Estimates, from a fitted model

# ML-estimated band gap energy [electron volts]; ML-estimated modulus of rigidity [GPa]
Si₀.₄₄Ge₀.₅₆: 0.99 59
Rb2NaPrI6: 3.49 5.8
HfS₁.₉₆Te₀.₀₄O₈: 5.56 45.9
Li₃Al₀.₉Ga₀.₁P₂: 2.55 39.5
Zn₀.₉₉In₀.₀₁O: 3.26 44.3
Cs₁.₉₆Rb₀.₀₄PtI₆ (Fm3̄m): 1.30 6.3
Cu₁.₈₈Ni₀.₁₂O: 2.40 12.4
CsHo₀.₃Au₀.₇Se₃: 1.40 10.2